Predictions of a model fitted to DFT for possibly hypothetical materials (not first-principles results):

Calculations on a (100) slab of HfCO4 in P-1, #2 (from the bulk band edges) with ML-r2SCAN meta-GGA yield an ionization potential (IP) of 7.94 eV.

Calculations on the (100) surface of AlVAsO6 in P42nm (from the bulk band edges) with ML-HSE06 hybrid DFT yield an ionization potential (IP) of 8.86 eV.

Calculations on the (110) surface of ZnLa2S4 in C2/c (from the bulk band edges) with ML-HSE06 hybrid DFT yield an ionization potential (IP) of 6.00 eV.

Calculations on a (0001) slab of potassium sodium barium oxide KNaBaO2 in P-3m1, #164 (from the bulk band edges) with ML-r2SCAN+rVV10 yield an ionization potential (IP) of 1.80 eV.

Calculations on a (100) slab of magnesium aluminum selenide MgAl2Se4 in Pnma, #62 (from the bulk band edges) with ML-HSE06 hybrid DFT yield an ionization potential (IP) of 6.89 eV.

Calculations on a (102) slab of Tl2Sn4GeBr14 in Amm2, #38 (from the bulk band edges) with ML-HSE06 hybrid DFT yield an ionization potential (IP) of 6.47 eV.

With ML-HSE06 hybrid DFT, we obtain for the (100) surface of CrTiTaO6 in P-421m (from the bulk band edges) an ionization potential (IP) of 8.39 eV.

Calculations on a (001) slab of Na2MnV2O4F6·2H2O in P21/c, #14 (from the bulk band edges) with ML-HSE06 hybrid DFT yield an ionization potential (IP) of 6.87 eV.